{"compound": "SrTe (100)/Cu₂ZnSnS₄ (001) stack", "method": "ML-r2SCAN+rVV10 with HSE06 band edges", "valence band lineup (SrTe measured from Cu₂ZnSnS₄) [eV]": 0.00}
{"compound": "La₂Si₂O₇ (011)/TlBiS₂ (0001) stack", "method": "ML-r2SCAN+rVV10 with HSE06 band edges", "valence band lineup (La₂Si₂O₇ measured from TlBiS₂) [eV]": -2.30}
{"compound": "PrOI (001)/KAs (001) stack", "method": "ML-r2SCAN+rVV10 with HSE06 band edges", "remark": "4f levels left out", "valence band lineup (PrOI measured from KAs) [eV]": -3.71}
{"compound": "P42/nmc HfO2(100) on R-3 CaMgC2O6(10-14)", "method": "ML-r2SCAN+rVV10 with HSE06 band edges", "valence band lineup (HfO₂ measured from CaMgC₂O₆) [eV]": 0.68}
{"compound": "Pnnm RuSb2(010) on P63mc InN(0001)A", "method": "ML-r2SCAN+rVV10 with HSE06 band edges", "valence band lineup (RuSb₂ measured from InN) [eV]": 0.90}
{"compound": "HfSe₂ (0001)/AgCl (100) stack", "method": "ML-r2SCAN+rVV10 with HSE06 band edges", "valence band lineup (HfSe₂ measured from AgCl) [eV]": -0.05}
{"compound": "hexagonal MoS₂ (0001)/Pr₂O₂Te (101) stack", "method": "ML-r2SCAN+rVV10 with HSE06 band edges", "remark": "4f levels left out", "valence band lineup (MoS₂ measured from Pr₂O₂Te) [eV]": -1.08}
{"compound": "RbI (100)/CsGeI₃ (112̄0) stack", "method": "ML-r2SCAN+rVV10 with HSE06 band edges", "valence band lineup (RbI measured from CsGeI₃) [eV]": -0.84}
{"compound": "GeSb₂Te₄ (0001)/Sr₃As₄ (110) stack", "method": "ML-r2SCAN+rVV10 with HSE06 band edges", "valence band lineup (GeSb₂Te₄ measured from Sr₃As₄) [eV]": 0.20}
{"compound": "KCl (100)/MgGeAs₂ (110) stack", "method": "ML-r2SCAN+rVV10 with HSE06 band edges", "valence band lineup (KCl measured from MgGeAs₂) [eV]": -3.24}
{"compound": "CrI₃ (0001)/CuInSe₂ (101) stack", "method": "ML-r2SCAN+rVV10 with HSE06 band edges", "valence band lineup (CrI₃ measured from CuInSe₂) [eV]": -0.42}
{"compound": "Ag₂O (100)/ZnSnAs₂ (100) stack", "method": "ML-r2SCAN+rVV10 with HSE06 band edges", "valence band lineup (Ag₂O measured from ZnSnAs₂) [eV]": -0.74}
{"compound": "trigonal SiO₂ (011̄1)/BaSnO₃ (100) stack", "method": "ML-r2SCAN+rVV10 with HSE06 band edges", "valence band lineup (SiO₂ measured from BaSnO₃) [eV]": -1.32}
{"compound": "YOF (011̄2)/Si (110) stack, fit 3", "method": "ML-r2SCAN+rVV10 with HSE06 band edges", "valence band lineup (YOF measured from Si) [eV]": -4.05}
{"compound": "InAs (111)A/CuBS₂ (110) stack", "method": "ML-r2SCAN+rVV10 with HSE06 band edges", "valence band lineup (InAs measured from CuBS₂) [eV]": 1.19}
{"compound": "Sb₂Se₃ (100)/BaSnO₃ (110) stack, fit 4", "method": "ML-r2SCAN+rVV10 with HSE06 band edges", "valence band lineup (Sb₂Se₃ measured from BaSnO₃) [eV]": 2.09}
{"compound": "Cu₂HgSiTe₄ (110)/HfO₂ (001) (Pbca) stack", "method": "ML-r2SCAN+rVV10 with HSE06 band edges", "valence band lineup (Cu₂HgSiTe₄ measured from HfO₂) [eV]": 3.91}
{"compound": "MgGeAs₂ (001)/BaZrN₂ (001) stack", "method": "ML-r2SCAN+rVV10 with HSE06 band edges", "valence band lineup (MgGeAs₂ measured from BaZrN₂) [eV]": 0.25}
{"compound": "KBr (110)/BaSnO₃ (100) stack", "method": "ML-r2SCAN+rVV10 with HSE06 band edges", "valence band lineup (KBr measured from BaSnO₃) [eV]": 0.13}
{"compound": "I41/amd BaCu2O2(001) on F-43m CdS(110), fit 2", "method": "ML-r2SCAN+rVV10 with HSE06 band edges", "valence band lineup (BaCu₂O₂ measured from CdS) [eV]": 0.87}
{"compound": "R-3m KLaS2(0001) on Pnnm RuAs2(001)", "method": "ML-r2SCAN+rVV10 with HSE06 band edges", "valence band lineup (KLaS₂ measured from RuAs₂) [eV]": -0.26}
{"compound": "PbF₂ (110)/Ga₇Te₁₀ (011̄2) stack", "method": "ML-r2SCAN+rVV10 with HSE06 band edges", "valence band lineup (PbF₂ measured from Ga₇Te₁₀) [eV]": -2.81}
{"compound": "GeAsSe (001)/AlSb (110) stack", "method": "ML-r2SCAN+rVV10 with HSE06 band edges", "valence band lineup (GeAsSe measured from AlSb) [eV]": -1.02}
{"compound": "La₂O₂Te (101)/GdAlO₃ (001) stack", "method": "ML-r2SCAN+rVV10 with HSE06 band edges", "remark": "4f levels left out", "valence band lineup (La₂O₂Te measured from GdAlO₃) [eV]": 2.95}